# Machine-learning estimates for possibly hypothetical materials

| Crystal | Symmetry | Case | Functional | Remark | Result |
|---|---|---|---|---|---|
| FrScO(CO$_{3}$) | P$\bar{6}$2m | - | ML-HSE06 | - | estimated bandgap energy 5.23 eV |
| KNaBaO$_{2}$ | P$\bar{3}$m1 | - | ML-r2SCAN+rVV10 | - | E$_{form}$ -1.91 eV/atom |
| Mg$_{12}$Co$_{6}$Zn | Im$\bar{3}$ | - | ML-r²SCAN | - | ω$_{p}$ 2.77 eV |
| LaRhAl$_{4}$ | Cm | - | ML-r²SCAN | - | compression modulus 89 GPa |
| Ta$_{2}$Mn$_{2}$VFeSn$_{2}$ | F$\bar{4}$3m | (2 1 0) facet | ML-r²SCAN | - | work function φ 4.06 eV |
| junction between GaSb and Al$_{0.4375}$In$_{0.5625}$As, coherently strained to (001)-oriented InP | - | - | ML-HSE06 with spin–orbit coupling | this method failed a lab check | ΔE$_{v}$ (GaSb relative to In$_{0.5625}$Al$_{0.4375}$As) 1.10 eV |
| monoclinic HfTe$_{3}$(10$\bar{1}$)/cubic CuI(100) contact | - | - | ML-r2SCAN+rVV10 with HSE06 band edges | this method failed a lab check | n-type Schottky barrier height 2.11 eV |
| Sr$_{2}$Pd$_{5}$B$_{2}$ | R$\bar{3}$m | - | ML-r²SCAN | - | estimated bandgap energy 0.00 eV |
| Bi | R-3m | dilute Rh solute | ML-r2SCAN+rVV10 | - | solution enthalpy referenced to the pure solute element 1.18 eV |
| GaSb(110) with a Ta$_{2}$Ni overlayer | - | - | ML-r2SCAN with HSE06 band edges | this method failed a lab check | n-type Schottky barrier height 0.32 eV |
| potassium hexafluorotitanate | Immm | - | ML-r²SCAN | - | electronic dielectric permittivity ε$_{el}$ (r2SCAN meta-GGA) 2.09 |
| KAsSe$_{2}$ | Cc | - | ML-r2SCAN+rVV10 | - | isotope-pure κ$_{ph}$ at T = 300 K, averaged over directions (BTE, r2SCAN) 0.60 W/m-K |
| La$_{12}$Zr$_{4}$Ag$_{3}$Ge$_{3}$O$_{4}$ | Cmcm | O vacancy (v$_\text{O}$) diffusion, path: the easiest | ML-r2SCAN on a learned potential's paths | - | migration energy barrier 2.21 eV |
| InAs/In0.5Ga0.5As on InAs(001) | - | - | ML-HSE06 with spin–orbit coupling | this method failed a lab check | ΔE$_{v}$ (InAs relative to In$_{0.5}$Ga$_{0.5}$As) -0.16 eV |
| KCdAsO$_{4}$ | R$\bar{3}$ | - | ML-HSE06 | - | low-frequency dielectric constant 7.9 |
| Ti(0001)–1L antimonene interface | - | - | ML-r2SCAN+rVV10 with HSE06 band edges | this method failed a lab check | n-type Schottky barrier height 0.84 eV |